Machine-learning estimates, not calculations

[ML-estimated r2SCAN+rVV10] P-6m2 WC(11-20)/P-6m2 MoC(10-10): work of separation = 5.26 J/m²
[ML-estimated r2SCAN+rVV10] F-43m InP(100) on I-4 ZnIn2Se4(100): work of separation = 2.43 J/m²